Surrogate-model predictions

* wurtzite GaN (P63mc), Ta occupying one Ga site next to Li at an interstitial site: ML-predicted HSE06 (remark: shallow levels aren't counted) +2/+1 ionization level above the VBM 2.4 eV